Rough figures, taken from calculations and perturbed at random.

The minimum energy found with respect to the nearest pair for charge 0 and defect–defect distance 3.74 Å for the La(Hf)-F(O) associate in HfZrO4 (HZO) (Pc, No. 7, an ordered alloy), according to approximate DFT (r2SCAN), is 0.33 eV.
The approximate DFT (r2SCAN) value of the minimum energy found with respect to the nearest pair for charge -1 and defect–defect distance 3.85 Å for Ca on Al's site next to Ga on Al's site in alpha-Al2O3 (R-3c) is 0.13 eV.
For the minimum energy found with respect to the nearest pair for charge 0 and defect–defect distance 3.85 Å of Pt on Si's site next to Te on Si's site in diamond cubic Si (Fd-3m), approximate DFT (r2SCAN) yields 0.84 eV.
Evaluating the minimum energy found with respect to the nearest pair for charge 0 and defect–defect distance 4.36 Å for a vacancy of C next to a vacancy of C in 3C-SiC (F-43m) with approximate DFT (r2SCAN) gives 2.02 eV.
In the case of Ti on Zr's site next to a vacancy of O in monoclinic ZrO2 (P21/c), the minimum energy found with respect to the nearest pair for charge +2 and defect–defect distance 5.02 Å from approximate DFT (r2SCAN) is about 0.11 eV.
Applied to Ge on Al's site next to Zr on Al's site in α-Al2O3 (R-3c), approximate DFT (r2SCAN) gives the minimum energy found with respect to the nearest pair for charge +2 and defect–defect distance 3.85 Å as -0.07 eV.
